Calculated results with some random noise added

crystal  symmetry  case  method  remark  result
β-Ga2O3  -  Cl on O's site next to Hf on Ga's site  approximate HSE06  -  binding energy for all-neutral constituents -1.15 eV
wurtzite GaN  P63mc  Sn occupying one Ga site in the first coordination shell of a single Ge atom replacing Ga  approximate HSE06  -  binding energy, neutral complex from neutral partners -0.18 eV
wurtzite AlN  -  Y replacing an Al atom next to Zn at an Al site  approximate HSE06  -  binding energy (positive if they attract) (Y_Al(0) + Zn_Al(+1) → Y_Al–Zn_Al(+1)) 0.2 eV
HfZrO4  Pc  V_Hf defect immediately neighbouring the W_Hf substitutional defect, an ordered alloy  approximate HSE06  W_Hf–v_Hf(-4) may not be converged; W_Hf–v_Hf can rearrange into a lower defect; v_Hf can rearrange into a lower defect; a level of W_Hf–v_Hf may be missing  complex binding energy for total charge -4 0.39 eV
Si2N2O  Cmc21  B_Si-C_N complex  approximate HSE06  B_Si–C_N can rearrange into a lower defect  energy lowering upon pairing, B_Si(0) + C_N(0) → B_Si–C_N(0) 1.14 eV
zinc-blende SiGe  -  substitutional Sn on the Ge sublattice beside P at a Ge site, an ordered alloy  approximate HSE06  P_Ge–Sn_Ge(+1) can rearrange into a lower defect; Sn_Ge(0) can rearrange into a lower defect  binding energy (positive if they attract) (Fermi level at mid-gap) -0.06 eV
polar orthorhombic HfO2  -  nearest-neighbor pair of a vacancy on the hafnium site and silicon substituting for hafnium  approximate HSE06  the host may rearrange around Si_Hf–v_Hf(0); v_Hf(0) can rearrange into a lower defect; the host may rearrange around v_Hf(0); v_Hf can rearrange into a lower defect  binding energy (positive if they attract) (between neutral defects) 1.42 eV
diamond (C)  -  Sn_C substitution beside Mg at a C site  approximate HSE06  -  binding energy of the complex formed via Mg_C(-1) + Sn_C(0) → Mg_C–Sn_C(-1) 2.5 eV